Q: What does ML-r2SCAN+rVV10 give for Tl$_{5}$LaCl$_{8}$ in I-4?
A: The hole mass is 2.03 m_e.

Q: What does ML-HSE06 give for Ba2CaAsO6 in Fm-3m?
A: The predicted band gap is 0.00 eV.

Q: What does ML-r2SCAN give for a single V ↔ Zr site swap in Zr$_{9}$V$_{4}$Si in P6$_{3}$/mmc (charge: 0)?
A: The energy to exchange two nearby atoms is 0.81 eV.

Q: What does ML-r2SCAN+rVV10 give for the Ta$_{6}$Mo$_{4}$S$_{2}$N$_{3}$O$_{35}$ (001) surface in I4/mmm?
A: The surface energy is 0.47 J/m2.

Task: estimate the ML-r2SCAN with HSE06's shift result for amorphous Ni62Al16Sr13B9 oxide (remark: a learned potential made the glass; this method failed a lab check).
Answer: predicted Tauc gap 4.11 eV

Task: estimate the ML-RPBE result for the In$_{3}$S (111) surface in Pm-3m.
Answer: work function 3.75 eV

Q: What does ML-r2SCAN+rVV10 give for the 1L MoTe$_{2}$/Al(111) interface?
A: The unrelaxed work of separation is 0.43 J/m².

Q: What does ML-HSE06+SOC give for GaSb/In0.25Al0.75Sb on InP(001) (remark: this method failed a lab check)?
A: The electron barrier from the first layer into the second is -0.09 eV.

Task: estimate the ML-r2SCAN result for Ca$_{3}$SeO$_{6}$ in P2$_{1}$/c.
Answer: hole mass 5.6 m_e

Task: estimate the ML-r2SCAN result for Al alloyed with O (T = 500 K).
Answer: free energy of segregation to grain boundaries -0.34 eV

Q: What does ML-r2SCAN give for the Mn_Zr–Zr_Mn double antisite in Zr$_{33}$MnCoN$_{33}$ in P1 (charge: 0)?
A: The energy to exchange two nearby atoms is 0.87 eV.

Task: estimate the ML-HSE06+SOC result for the interface of Al$_{0.125}$Ga$_{0.875}$As$_{0.5625}$P$_{0.4375}$ with GaAs$_{0.5}$Sb$_{0.5}$ (substrate: Si$_{0.95}$Ge$_{0.05}$(001)) (remark: this method failed a lab check).
Answer: hole barrier from the first layer into the second -0.97 eV

Task: estimate the ML-HSE06 result for a vacancy on the P sublattice (VP) in LiCaP in Imm2 (remark: further charges may be stable).
Answer: transition level above valence band (+1/0) 1.59 eV

Task: estimate the ML-r2SCAN and r2SCAN+rVV10 result for CuBiSiTe$_{4}$ in I-4.
Answer: electronic permittivity 13.7

Task: estimate the ML-r2SCAN result for the Mg$_{2}$FeGe$_{4}$Au$_{15}$ (20-1) surface in C2/m.
Answer: adsorption energy of CO by r2SCAN -0.69 eV

Task: estimate the ML-HSE06 result for a vacancy on the Li sublattice (VLi) in Li$_{6}$PbZnF$_{12}$ in R-3 (remark: further charges may be stable).
Answer: transition level above valence band (0/-1) 1.14 eV

Task: estimate the ML-RPBE result for the Ru$_{2}$Ge$_{3}$ (100) surface in Pbcn.
Answer: adsorption energy of S by RPBE -0.88 eV

Q: What does ML-r2SCAN give for Mo$_{24}$InGe$_{7}$ in Im-3?
A: The shear modulus is 127 GPa.

Q: What does ML-r2SCAN give for SbAuS4 in C2/c?
A: The bulk modulus is 13.5 GPa.

Q: What does ML-r2SCAN give for Ni$_{2}$N$_{2}$Rh$_{2}$GaAl in P-4m2?
A: The predicted band gap is 0.00 eV.

Q: What does ML-r2SCAN give for Ag$_{2}$Be$_{17}$S$_{18}$ in P-42$_{1}$m?
A: The bulk modulus is 94 GPa.

Q: What does ML-r2SCAN give for La$_{3}$Sc$_{4}$Zn$_{15}$In$_{6}$Pt in Pmmn?
A: The formation energy is -0.48 eV/atom.

Q: What does ML-r2SCAN give for Sc$_{6}$Mg$_{2}$Br in Fm-3m?
A: The plasma frequency is 1.86 eV.

Task: estimate the ML-r2SCAN result for Nd$_{7}$Se$_{7}$ClF$_{10}$ in Pm.
Answer: electronic permittivity 5.39